Learned estimates of DFT results for materials that may not exist (not first-principles results):

According to ML-r2SCAN+rVV10, TaH$_{7}$C$_{6}$NO$_{2}$ in P-1 has a m$_{e}$* of 5.2 m_0.
At the ML-DFT (r2SCAN) level, CaAuScS$_{3}$ in P2$_{1}$/m shows a m$_{e}$* of 0.40 m_0.
According to ML-r2SCAN+U, Mn$_{2}$FeNb$_{6}$O$_{18}$ in C2/m has a m$_{e}$* of 3.2 m_0.
At the ML-DFT (r2SCAN) level, Mo$_{2}$O$_{3}$(PO$_{4}$)$_{2}$ in R3 shows a m$_{e}$* of 5.8 m_0.